Estimates for ideal, clean interfaces

formula & functional & remark & work of separation (WoS) [J m-2] \\
\hline
Os(0001) on MgO(110) (rock salt structure) & estimated r²SCAN+rVV10 & this method failed a lab check: a work of adhesion's change between two substrates & 2.4 \\